Estimates, from a fitted model

# ML-estimated volume per atom V₀ [Å³]; ML-estimated total thermal conductivity [W m⁻¹ K⁻¹]; ML-estimated formation enthalpy [eV/atom]; ML-estimated incompressibility [gigapascals]; ML-estimated thermal expansion coefficient [10⁻⁶/K]
Cu10Fe2Cr4S13 is 16.64 1.7 -0.55 81 10.5
europium pyrosilicate is 12.97 5.0 -3.4 129 5.9
InCu2Pd (space group Fm-3m) is 14.45 100 -0.28 131 16.8
P0.2Al0.8 is 18.84 25 -0.20 78 11.7
C7H8GaIO3 is 12.45 1.9 -0.35 11.1 26.6
Ba2CuH6S6 is 18.00 1.1 -0.9 27.6 17.2
H2WCl2O3 is 15.83 1.8 -1.4 18.1 27.2
Cl9FeH2OPb3 is 22.9 0.63 -1.2 24.6 22.2